SnS in Cmcm, Au interstitial defect (Auᵢ) by an ML model of the study of a defect (r2SCAN+rVV10, against HSE06's band edges) (remark: further charges may be stable) => defect formation energy at mid-gap under the most favorable growth conditions 1.2 eV